amorphous 30.8Al<sub>2</sub>O<sub>3</sub>–49.6HfO<sub>2</sub>–19.5Ta<sub>2</sub>O<sub>5</sub> (mol%) / ML-r²SCAN+rVV10 (remark: a learned potential made the glass) / Young's modulus: 134 GPa
amorphous Sn89Te11 oxide / ML-r²SCAN+rVV10 (remark: a learned potential made the glass) / Young's modulus: 116 GPa
amorphous B<sub>58</sub>Si<sub>42</sub> (density 1.993 g/cm³) / ML-r²SCAN+rVV10 (remark: a learned potential made the glass) / Young's modulus: 124 GPa
amorphous Si<sub>0.83</sub>Ge<sub>0.17</sub>O<sub>0.743</sub>N<sub>0.838</sub> / ML-r²SCAN+rVV10 (remark: a learned potential made the glass) / Young's modulus: 156 GPa